Estimated by a model fitted to DFT

estimated HSE06 predicts that a single Ag atom replacing Ca and a single O interstitial on neighbouring sites in fluorite CaF2 (remark: shallow levels aren't counted) has a transition level for +1/0 relative to the VBM of 1.48 eV.
estimated HSE06 gives Cl at a site normally held by O immediately neighbouring an extra O atom between lattice sites in anatase (TiO2) (remark: shallow levels aren't counted) a transition level above valence band (+1/-1) of 2.62 eV.
surrogate HSE06 gives vacancy-mediated Sr diffusion in InP (F-43m) (zinc-blende, on In's site, paired with a vacancy of In, charge -4) a migration barrier of 2.14 eV.
ML-estimated HSE06 gives one O atom in place of a host As atom directly beside a single O atom replacing As in zinc-blende GaAs a binding energy associated with O_As(-1) + O_As(+1) → O_As–O_As(0) of 1.15 eV.
ML-estimated HSE06 predicts that the nearest-neighbour pair of interstitial H and one Ag atom in place of a host Be atom in wurtzite BeO (remark: shallow levels aren't counted) has a +2/+1 thermodynamic level (from VBM) of 0.16 eV.
ML-estimated HSE06 gives the C_O-C_O pair in bixbyite Y2O3 a binding energy when E_F lies at the conduction band's bottom of -1.09 eV.
ML-estimated HSE06 predicts that a complex of beryllium replacing a hafnium atom and a hafnium vacancy in monoclinic HfO2 has a binding energy (positive if they attract) (between neutral defects) of 1.62 eV.
estimated HSE06 gives the nearest-neighbour pair of S on the O sublattice and the In_Zr substitutional defect in zircon-type ZrSiO4 a binding energy (positive if they attract) (In_Zr(-1) + S_O(+4) → In_Zr–S_O(+3)) of 1.98 eV.
estimated HSE06 gives the Sc_Al-C_i complex in α-Al2O3 a binding energy (positive if they attract) (Fermi level at the valence band's top) of 0.1 eV.
surrogate HSE06 predicts that a complex of Ti on the Ga site and a Na_i interstitial in wurtzite GaN (P63mc) has a binding energy for Ti_Ga(0) + Na_i(+1) → Ti_Ga–Na_i(+1) of 0.17 eV.
surrogate HSE06 gives a complex of the Sc-on-Al substitution and a single Sn atom replacing Al at nearest-neighbour separation in wurtzite AlN (P63mc) (remark: shallow levels aren't counted) a +1/-1 charge-state transition energy above the VBM of 4.36 eV.
estimated HSE06 gives Mg on the In site beside substitutional Ca on the Zn sublattice in crystalline InGaZnO4, with Ga and Zn ordered in rows (remark: shallow levels aren't counted) a thermodynamic +1/0 level above the valence band of 0.2 eV.
estimated HSE06 gives the 1NN complex of a single Ru atom replacing Si with Li at an interstitial site in 4H-SiC a binding energy (positive if they attract) (Fermi level at the valence band's top) of -0.7 eV.
ML-HSE06 predicts that Ag on Si's site next to interstitial Mn in diamond cubic Si has a binding energy (positive if they attract) (Fermi level at the conduction band's bottom) of 1.82 eV.
ML-predicted HSE06 predicts that a complex of the V_B defect and Sr on the B sublattice at nearest-neighbour separation in h-BN (P63/mmc) (remark: shallow levels aren't counted) has a ε(0/-1) − E_V of 2.38 eV.
ML-estimated HSE06 predicts that substitutional P complexed with the vanadium interstitial in diamond (C) (remark: shallow levels aren't counted) has a trap level E_t − E_v (+2/+1) of 2.18 eV.
surrogate HSE06 predicts that the nearest-neighbour pair of a vacancy left by a missing P atom and the S_P substitutional defect in zinc-blende GaP (remark: shallow levels aren't counted) has a transition level above valence band (+2/0) of 0.78 eV.
ML-HSE06 predicts that Cl on Se's site next to Ti on W's site in bulk 2H-WSe2 has a neutral complex dissociation energy of 2.07 eV.
ML-predicted HSE06 gives the F_O-O_i complex in bixbyite In2O3 (remark: shallow levels aren't counted) a transition level for +2/+1 relative to the VBM of 0.48 eV.
estimated HSE06 predicts that K at a site normally held by Mo paired with the Co interstitial at nearest-neighbour distance in bulk 2H-MoS2 has a binding energy of the -2 complex of 1.44 eV.
ML-HSE06 gives Mg on Si's site next to Y on Hf's site in hafnon, HfSiO4 an energy lowering upon pairing, Mg_Si(-2) + Y_Hf(-1) → Mg_Si–Y_Hf(-3) of -0.79 eV.
ML-estimated HSE06 gives one Si atom in place of a host Zr atom and a single Ta atom replacing Hf side by side in HfZrO4 (Pc) (an ordered alloy) a charge-conserving binding energy for Si_Zr(-2) + Ta_Hf(-1) → Si_Zr–Ta_Hf(-3) of 0.06 eV.
ML-predicted HSE06 predicts that a nearest-neighbor pair of an As_i interstitial and hafnium in place of one gallium atom in CuAu-I ordered InGaAs2 (P-4m2) (an ordered alloy) has a binding energy (positive if they attract) (between neutral defects) of 0.31 eV.
ML-estimated r2SCAN gives Al interstitial [+1] in tetragonal SrTiO3 an energy barrier for diffusion (excluding formation) of 1.24 eV.